Output of a DFT surrogate for materials that may not exist (not simulated directly):

Al1 Na1 S3 Zn1 [Pmn2$_1$] | ML-r²SCAN and HSE06 | IR intensity summed over all modes 2090 km/mol